Predictions of a model fitted to DFT for possibly hypothetical materials (not first-principles results):

Task: estimate the ML-HSE06+SOC result for the Mg₀.₃₇₅Hg₀.₆₂₅Te/Mg₀.₃₁₂₅Cd₀.₆₈₇₅Te interface, strained to CdTe (001) (remark: this method failed a lab check).
Answer: electron barrier from the first layer into the second 0.7 eV

Q: What does ML-r2SCAN+U give for a neutral O vacancy (V_O) in Sr₂Ti₂ZnMo₂O₉ in Cmcm (μ_O at the O-rich limit)?
A: The defect formation energy is 5.3 eV.

Task: estimate the ML-r2SCAN result for a-Si₀.₆₆K₀.₂B₀.₀₈Li₀.₀₆Ox (remark: a learned potential made the glass).
Answer: static dielectric constant 5.2

Task: estimate the ML-r2SCAN result for a neutral Ag vacancy (V_Ag) in Ag₂MgSiTe₄ in P-43n (μ_Ag at the Ag-rich limit).
Answer: defect formation energy 0.4 eV

Task: estimate the ML-r2SCAN result for the (2 1 1) surface plane of yttrium iridium germanide Y₃IrGe₂ in Pnma.
Answer: surface energy 1.2 J/m²

Task: estimate the ML-r2SCAN with HSE06 band edges result for interstitial H (Hᵢ) in bismuth vanadate in I4₁/a (at the defect's most favorable μ limit) (remark: further charges may be stable).
Answer: formation energy with Fermi level in mid gap 0.2 eV

Q: What does ML-r2SCAN+rVV10 with HSE06 band edges give for PbFCl-type LaSF (001)/orthorhombic SrN₆ (011)?
A: The valence offset (film less substrate) is 0.6 eV.

Task: estimate the ML-r2SCAN result for Zr₂Sm₂Mg intermetallic in Amm2.
Answer: plasma frequency 2.3 eV

Q: What does ML-r2SCAN0 give for the potassium yttrium iodide KY₃I₁₀ in Fm-3m?
A: The static permittivity is 7.

Task: estimate the ML-r2SCAN+rVV10 result for amorphous Ge33Zr25Te42 (remark: a learned potential made the glass).
Answer: Young's modulus 41 GPa

Task: estimate the ML-r2SCAN+rVV10 with HSE06 band edges result for a tetragonal TiAl₃ (112) contact to rhombohedral BaGeF₆ (11-20), coincidence cell 3 (remark: this method failed a lab check).
Answer: electron barrier 1.5 eV

Task: estimate the ML-r2SCAN result for C₈H₁₆Cl₂N₄O₂ in P2₁ (calculated at 300 K).
Answer: isotopically pure lattice thermal conductivity 1.4 W/(m K)

Q: What does ML-r2SCAN give for the (11-2) surface of Y2RbAs in P21/m?
A: The surface energy is 0.4 J/m².

Task: estimate the ML-r2SCAN+rVV10 result for amorphous Si73P15B12 oxide (remark: a learned potential made the glass).
Answer: Young's modulus 57 GPa

Q: What does ML-r2SCAN, quasi-harmonic to first order give for the barium palladium germanide BaPd₂Ge₂ in I4/mmm?
A: The mean linear thermal expansion at 300 K by r2SCAN is 17 10⁻⁶/K.

Q: What does ML-PBEsol give for the tantalum aluminum phosphide Ta₆AlP in Pm-3?
A: The shear modulus is 68 GPa.

Q: What does ML-HSE06 give for a N vacancy (V_N) in FeSiN₂ in Pna2₁ (remark: further charges may be stable)?
A: The transition level above valence band (0/-1) is 2.2 eV.

Task: estimate the ML model of the study of a defect (r2SCAN, against HSE06's band edges) result for interstitial H (Hᵢ) in Cu₂CdSnSe₃S in Cm (remark: further charges may be stable).
Answer: defect's formation energy in mid-gap, under the growth that favours it 1.3 eV

Q: What does ML-r2SCAN+rVV10 with HSE06 band edges give for P-421m BaS3(100) on I41/a HfGeO4(001)?
A: The valence offset (film less substrate) is 3.0 eV.

Q: What does ML-r2SCAN+rVV10 give for the (11-20) surface of ScAlCCl2 in R3c?
A: The ionization potential is 5.6 eV.

Q: What does ML-r2SCAN give for the (1 0 0) surface plane of lutetium bismuth sulfide LuBiS₃ in Pnma (from the bulk band edges)?
A: The ionization potential is 6.0 eV.

Q: What does ML-r2SCAN+rVV10 give for monolayer SnS₂ on a 1T-TaSe₂ electrode?
A: The unrelaxed work of separation is 0.2 J/m².

Q: What does ML-HSE06 give for the (4 0 -1) surface plane of BGeS in C2/m (from the bulk band edges)?
A: The ionization potential is 5.0 eV.

Q: What does ML-r2SCAN+U give for the (1 0 0) surface plane of calcium magnesium nitride Ca₇Mg₂N₆ in P2₁2₁2₁?
A: The surface energy is 1.0 J/m².